# Values estimated by a neural network for materials that may not exist (not first-principles results)

Calculations on SrTlAgSeS2 (Cmcm) with ML-HSE06 yield a predicted electronic band gap of 0.76 eV.
Calculations on Sr4Ba4Mn5Fe3O24 (P1) with ML-HSE06 yield a predicted electronic band gap of 0.05 eV.
With ML-HSE06, we obtain for Ca3SiO5 (P4/nmm) a predicted electronic band gap of 5.54 eV.
Calculations on Ca4P3 (No. 63) with ML-HSE06 yield a predicted electronic band gap of 0.03 eV.
Calculations on Tl4MnBr6 (R-3c) with ML-HSE06 yield a predicted electronic band gap of 3.47 eV.
Calculations on Li14Ca2Sb2O13 (Cm) with ML-HSE06 yield a predicted electronic band gap of 3.51 eV.
Calculations on Sr4OBr6 (No. 186) with ML-HSE06 yield a predicted electronic band gap of 5.60 eV.
Calculations on InTe2O5Br (No. 139) with ML-HSE06 yield a predicted electronic band gap of 3.45 eV.
With ML-HSE06, we obtain for SmZn3As3 (No. 62) (remark: 4f levels left out) a predicted electronic band gap of 0.63 eV.
Calculations on CoTi2S4 (C2/m) with ML-HSE06 yield a predicted electronic band gap of 0.00 eV.
With ML-HSEsol, we obtain for Sr16Zn7PbSe16 (No. 1) a predicted electronic band gap of 1.17 eV.
Calculations on Rb2Li2HfTe4 (No. 12) with ML-HSE06 yield a predicted electronic band gap of 0.95 eV.
With ML-HSE06, we obtain for Na2BiAsSe4 (No. 10) a predicted electronic band gap of 1.37 eV.
Calculations on SrZnV2Rh6 (No. 26) with ML-HSE06 yield a predicted electronic band gap of 0.00 eV.
Calculations on Cs2TeCaInGe3 (No. 19) with ML-HSE06 yield a predicted electronic band gap of 1.56 eV.
With ML-HSE06, we obtain for Si2O(VO4)2 (P1) a predicted electronic band gap of 3.59 eV.
With ML-HSE06, we obtain for CsRbCdBr4 (No. 11) a predicted electronic band gap of 4.39 eV.
Calculations on RbLi6NpO6 (No. 166) with ML-HSE06 yield a predicted electronic band gap of 3.15 eV.
Calculations on LaHf2N2 (No. 71) with ML-HSE06 yield a predicted electronic band gap of 0.00 eV.
Calculations on CaGa2Ag2O5 (No. 1) with ML-HSE06 yield a predicted electronic band gap of 1.94 eV.
Calculations on SrY2Hf4O12 (P-1) with an ML model of an optimally tuned hybrid with spin-orbit coupling yield a predicted electronic band gap of 6.84 eV.
With ML-DD-RSH-CAM with spin-orbit coupling, we obtain for MnTa2O7 (No. 12) a predicted electronic band gap of 3.64 eV.
Calculations on LiAcMo6Se6S2 (P1) with ML-DD-RSH-CAM with spin-orbit coupling yield a predicted electronic band gap of 1.48 eV.
With ML-HSE06, we obtain for C32H28Ag2F2N2O4 (No. 2) a predicted electronic band gap of 3.36 eV.
With ML-HSE06, we obtain for PbBe2(AsO4)2 (No. 14) a predicted electronic band gap of 5.62 eV.
With ML-HSE06, we obtain for BaFe4CoO7 (No. 4) a predicted electronic band gap of 2.25 eV.
Calculations on ZnGaBiTe4 (No. 82) with ML-HSE06 yield a predicted electronic band gap of 1.22 eV.
Calculations on La6Si4Ge2O21 (No. 100) with ML-HSE06 yield a predicted electronic band gap of 6.12 eV.
With ML-HSE06, we obtain for RbAu(OH)4 (C2/m) a predicted electronic band gap of 4.11 eV.
Calculations on Gd3LuTa12O36 (No. 8) with ML-HSE06 yield a predicted electronic band gap of 4.95 eV.
With ML-HSEsol, we obtain for Cs2As3 (Fmmm) a predicted electronic band gap of 1.07 eV.
Calculations on RbTiSeS2 (No. 2) with ML-HSE06 yield a predicted electronic band gap of 1.58 eV.